At the ML-r2SCAN+rVV10 level, the (21-30) facet of RhAlCO [P63mc, No. 186] shows an ionisation energy of 4.80 eV.
According to ML-DFT-r2SCAN, the (10-2) facet of BeGaAl2SiN5 [P21, No. 4] has an ionisation energy of 5.76 eV.
At the ML-DFT-r2SCAN level, the (110) facet of NaTaSiO5 [C2/c, No. 15] shows an ionisation energy of 6.72 eV.
According to ML-r2SCAN+rVV10, the (120) surface of Sr4Ca2WTeO12 [P-1] has an ionisation energy of 5.32 eV.
At the ML-DFT-r2SCAN level, the (010) facet of Cr2(SeO3)3 [P-1, No. 2] shows an ionisation energy of 5.98 eV.
According to ML-r2SCAN+U, the (001) facet of YCr2FeO6 [C2/m, No. 12] has an ionisation energy of 3.38 eV.
At the ML-DFT-r2SCAN level, the (10-10) facet of Sm2Ti3O9 [P-3c1, No. 165] (remark: 4f levels left out) shows an ionisation energy of 6.84 eV.
According to ML-r2SCAN+rVV10, the (101) facet of K3RbLi4S4 [P-421m, No. 113] has an ionisation energy of 3.54 eV.
At the ML-r2SCAN+D4 level, the (11-1) facet of Sm4SbO4Cl [P2/m, No. 10] (remark: 4f levels left out) shows an ionisation energy of 3.58 eV.
At the ML-r2SCAN+rVV10 level, the (21-30) surface of Cs3K3Te2Se4 [P-62m] shows an ionisation energy of 3.10 eV.
According to ML-r2SCAN+U, the (100) facet of BaMg5O6 [C2/m, No. 12] has an ionisation energy of 4.04 eV.
At the ML-r2SCAN+rVV10 level, the (31-3) facet of Cr2Ti2O7 [C2/m, No. 12] shows an ionisation energy of 5.92 eV.
At the ML-r2SCAN+U+rVV10 level, the (112) facet of CaMn(C3H2O4)2·4H2O [C2/c, No. 15] shows an ionisation energy of 5.51 eV.
According to ML-r2SCAN+rVV10, the (110) facet of K2LiTa3Ag6Se4S8 [Fddd, No. 70] has an ionisation energy of 4.97 eV.
According to ML-DFT-r2SCAN, the (0001) facet of LiAlSi [R-3m, No. 166] has an ionisation energy of 2.77 eV.
According to ML-r2SCAN+U+rVV10, the (001) facet of Si2Cl [P-1, No. 2] has an ionisation energy of 5.35 eV.